Properties predicted by machine learning for possibly hypothetical materials (not first-principles results):

With ML-r2SCAN+rVV10, we obtain for PtSn(10-11) (P63/mmc) grown on C(111) (Fd-3m), fit 2 (remark: this method failed a lab check) an ideal work of separation (W_sep) of 3.81 J/m2.
Calculations on CuScO2(11-22) (P63/mmc) grown on Sb2Te3(0001) (R-3m) with ML-r2SCAN+rVV10 (remark: this method failed a lab check) yield an ideal work of separation (W_sep) of 0.57 J/m2.
Calculations on F-43m GaAs(110) on Cmc21 MoP2(021) with ML-r2SCAN+rVV10 (remark: this method failed a lab check) yield an ideal work of separation (W_sep) of 1.14 J/m2.
With ML-r2SCAN+rVV10, we obtain for TiTc(111) (Pm-3m) grown on CuS(0001) (P63/mmc) (remark: this method failed a lab check) an ideal work of separation (W_sep) of 4.08 J/m2.
Calculations on Cmcm BaZnOS(010) on Fm-3m Cu(111) with ML-r2SCAN+rVV10 (remark: this method failed a lab check) yield an ideal work of separation (W_sep) of 1.17 J/m2.
With ML-r2SCAN+rVV10, we obtain for PtSn2(111) (Fm-3m) grown on PtS(101) (P42/mmc) (remark: this method failed a lab check) an ideal work of separation (W_sep) of 1.25 J/m2.
Calculations on P-3m1 MgCl2(0001) on P-3m1 Rb2PtC2(10-10) with ML-r2SCAN+rVV10 (remark: this method failed a lab check) yield an ideal work of separation (W_sep) of 0.14 J/m2.
With ML-r2SCAN+rVV10, we obtain for MgF2(101) (P42/mnm) grown on GaSb(111)A (F-43m) (remark: this method failed a lab check) an ideal work of separation (W_sep) of 0.40 J/m2.